ML-r2SCAN predicts that half-Heusler PbPtZr (300 K) has a four phonon percent of heat carrying phonons scattering of 4.16. ML-r2SCAN+rVV10 predicts that Cd₃MoTaP₅ (space group Pmc2₁) has a lead of parallel spins over the best other order of -5 meV per magnetic atom. ML-r2SCAN predicts that AgCr₂NaO₇ (space group F4̄3m) has an electron polaron binding of 159 meV. ML-r2SCAN+rVV10 gives PdNbTe₅ (space group Pmma) a highest plasma frequency of 3.95 eV. ML-r2SCAN gives Sn₉Ni₅GaB₂ (space group P6̄m2) an interband ε2 (1.25 eV) of 38.6. ML-r2SCAN with spin–orbit coupling gives InCuEr₂Se₅ (space group Cmc2₁) a valence spin splitting of 0.46 meV. ML-r2SCAN predicts that Pb₃Y₅ (space group P6₃/mcm) has an absorption of a small sphere in water (400 to 700 nm) of 15.7 μm²/μm³. ML-r2SCAN+rVV10 with HSE06 band edges predicts that tetragonal AlInP₂(100) [zincblende (110)] with a cubic CdS(110) overlayer, fit 2 has a conduction offset (film less substrate) of -0.92 eV. ML-r2SCAN gives La2FeZn3 (space group P21/c) an interband ε2 (1 eV) of 45.0. ML-r2SCAN predicts that HfSrAl (space group I4mm) has a plasmonic quality −ε1/ε2 at 633 nm of 0.12. ML-r2SCAN+U and HSE06 gives Cu₅O₄F (space group Pma2) an elastic constant (C33) of 183 GPa. ML-r2SCAN gives PtTa₂C (space group P6₃/mmc) a transverse sound speed of 2.38 km/s.